Cs2In2Te3Cl11 [P21] | ML-r2SCAN+rVV10 | electron effective mass: 9.1 m_e
Sb9As3H10ClO3 [#4] | ML-r2SCAN+rVV10 | electron effective mass: 0.87 m_e